Source of all values: a machine-learned model estimating the named method's output, not calculations or measurements. Some random noise has been added.

In the case of the PIn3V cluster in α-Ge, the total neutral-cluster binding energy from surrogate DFT-HSE06 is 4.6 eV.
As for interstitial Na next to interstitial vanadium in diamond-cubic Ge (Fd-3m), the binding energy (positive if they attract) (between neutral defects) with surrogate DFT-HSE06 comes out at about 0.96 eV.
Surrogate DFT-HSE06 binding energy for neutral defects (positive means attraction) for Se on Ge's site next to interstitial H in diamond-cubic Ge (Fd-3m): 1.1 eV.
The short answer is that the surrogate DFT-HSE06 stepwise interstitial binding energy for an extra fluorine atom between lattice sites bound to a cluster of four Ge substituted next to a vacancy in silicon (Si) (remark: all defects neutral) is 1.8 eV.
As for boron at a site normally held by Ge at the boundary between Ge(001) and a film of a-PrYO$_{3}$ (remark: an idealized interface; a learned potential made the glass), the dopant segregation energy with surrogate DFT-r2SCAN comes out at -2.22 eV.
According to surrogate DFT-r2SCAN, the segregation energy (final minus initial energy as the dopant leaves the semiconductor interior for the best interface site) for antimony occupying one Ge site at the junction of Fe and Ge(110) (remark: an idealized interface) equals -1.29 eV.
Result for the complex formed by Ga incorporated on the Si sublattice and N incorporated on the Si sublattice in zinc-blende SiGe (F-43m, an ordered alloy), surrogate DFT-HSE06 level, pair binding energy (neutral pair from neutral constituents, positive = bound): 1.5 eV.
Within surrogate r2SCAN+rVV10, the work of separation after relaxation for TiN(001) deposited over magnesium at 0.58 monolayer coverage on MgTiO$_{3}$(10$\bar{1}$4) (remark: this method failed a lab check: a work of adhesion's change between two substrates) comes to 1.1 J m⁻².
What does surrogate r2SCAN+rVV10 give for the impurity-modified work of separation of the Ir(111)/Nb$_{2}$O$_{5}$(110) stack with 5.4e14 sulfur atoms per square centimetre between the layers (remark: this method failed a lab check: a work of adhesion's change between two substrates)? 0.4 J m⁻².
Using surrogate DFT-HSE06, we find that the E_bind (neutral pair from neutral constituents, positive if bound) for the (Cd_Al–Na_i) defect complex in alpha-aluminum oxide is 6.7 eV.
Note that the surrogate r2SCAN+rVV10 relaxed work of separation (cost per unit area of detaching the film, with the impurity on the more favourable face) for the In(101)/ZrC(001) boundary decorated with a sheet density of 5.4e14 nitrogen atoms per cm² (remark: this method has passed no lab check, and failed one on pairs that react) is 0.95 J m⁻².
With the surrogate DFT-r2SCAN functional, the relaxed work of separation (impurity left on the energetically preferred surface) for an overlayer of CuAu(101) on YOF(0001) with 4.0e14 atoms/cm² of fluorine at the buried interface (remark: not checked against measurements) works out to 0.56 J m⁻².
The predicted relaxed separation energy per unit area for Pd(001) on bixbyite-type In$_{2}$O$_{3}$(110) with 5.5 atoms of carbon per square nanometre where the two meet (remark: this method failed a lab check: a work of adhesion's change between two substrates), using surrogate r2SCAN+rVV10, is about 1.6 J m⁻².
Property: impurity-modified work of separation; system: W(110) on ZnO(10$\bar{1}$0) with aluminum at a dose of 8.0e14 cm^-2 between them (remark: this method failed a lab check: a work of adhesion's change between two substrates); surrogate r2SCAN+rVV10 value: about 2.5 J m⁻².
Question: For the W-Au pair (W_{Si}–Auᵢ) in zinc-blende Si₀.₅Ge₀.₅ (alloy in an ordered configuration), what is the binding energy (positive if they attract) (between neutral defects) in surrogate DFT-HSE06? Answer: about 2.9 eV.
The predicted attachment energy (one extra neutral interstitial joining a neutral cluster, positive if bound) for the complex formed when an interstitial aluminum atom joins a single In4V defect in diamond cubic Si (Fd-3m), using surrogate DFT-HSE06, is 1.37 eV.
In this work, the interfacial dopant segregation energy for a substitutional beryllium atom at the interface between AuCu$_{3}$ (relaxed from COD 9013496) and Si(001) (remark: an idealized interface) at the surrogate DFT-r2SCAN level is about -2.0 eV.
